Compound	Theory	Remark	Ideal work of separation [J m-2]
P-3m1 CaZn2P2(10-11) on I-42d ZnSnAs2(110)	ML-r²SCAN+rVV10	this method failed a lab check	0.6
cubic Pd3Sn(100)/orthorhombic YGe3(010) stack	ML-r²SCAN+rVV10	this method failed a lab check	4.0
4H-CdBr2(0001) [4H polytype]/hexagonal Ti(0001) stack	ML-r²SCAN+rVV10	this method failed a lab check	1.6
R-3m KLaO2(0001) on Fm-3m NaCl(100)	ML-r²SCAN+rVV10	this method failed a lab check	0.1
Pm-3m FeRh(110) on F-43m BN(100), fit 2	ML-r²SCAN+rVV10	this method failed a lab check	3.5
hexagonal YSi2(10-10)/SiTe(10-12) (P-6m2) stack	ML-r²SCAN+rVV10	this method failed a lab check	0.9
Pm-3m KMgH3(110) on F-43m BeSe(110)	ML-r²SCAN+rVV10	this method failed a lab check	1.1
cubic Cu3VS4(110)/cuprite Cu2O(110) stack	ML-r²SCAN+rVV10	this method failed a lab check	1.3
cubic Cs2TeCl6(100)/tetragonal Cu2WS4(001) stack	ML-r²SCAN+rVV10	this method failed a lab check	0.2
trigonal AgScSe2(10-10)/cubic CoCr2O4(110) stack	ML-r²SCAN+rVV10	this method failed a lab check	1.5
α-Li2O(111)/trigonal ZrSe2(0001) stack	ML-r²SCAN+rVV10	this method failed a lab check	0.4
tetragonal Ir3Si(001)/orthorhombic Tl2BeF4(001) stack	ML-r²SCAN+rVV10	this method failed a lab check	0.8
cubic SrSe(100)/monoclinic ScTaO4(010) stack	ML-r²SCAN+rVV10	this method failed a lab check	0.7
rhombohedral MoS2(0001)/tetragonal CuInS2(101) stack	ML-r²SCAN+rVV10	this method failed a lab check	0.2
t-ZrO2(001)/trigonal MgBr2(0001) stack	ML-r²SCAN+rVV10	this method failed a lab check	0.2
Fm-3m Ir(111) on P-4m2 Si3Ge(210) [diamond structure (310)]	ML-r²SCAN+rVV10	this method failed a lab check	4.1